# Surrogate-model predictions for real and hypothetical materials (not simulated directly)

crystal  space group  system  theory  remark  result
Sr₂MgAs₂ (strontium magnesium arsenide)  #29  -  ML-r2SCAN+rVV10  -  effective hole mass 0.71 mₑ
TmAl  Pm-3m  -  ML-DFT-r2SCAN  -  rigidity modulus 40.8 GPa
Al₀.₃₇₅In₀.₆₂₅As/CdS (substrate: GaP(001))  -  -  ML-HSE06 with spin–orbit coupling  this method failed a lab check  ΔEv (first layer relative to the second layer) 1.44 eV
ScRu₂GaC (scandium ruthenium gallium carbide)  #63  (101) slab  ML-DFT-r2SCAN  -  workfunction 4.19 eV